Values estimated by a neural network for materials that may not exist (not calculations).

compound, method, remark, result
Ibam Ba2ZnAs2(010) on P213 ZrOS(110), ML-r2SCAN+rVV10, this method failed a lab check, work of interfacial separation 0.85 J/m^2
cubic BaO(100)/hexagonal SrAgP(10-14) heterojunction, ML-r2SCAN+rVV10 with HSE06 band edges, -, band offset VBM(BaO) − VBM(SrAgP) -2.80 eV